| compound | symmetry | theory | result |
|---|---|---|---|
| Al2BCoO6 | No. 62 | ML-r²SCAN+U | hole mass 5.7 m₀ |
| Zr5Mn2VPt2 | Pm-3n | ML-r2SCAN | shear modulus μ 57 GPa |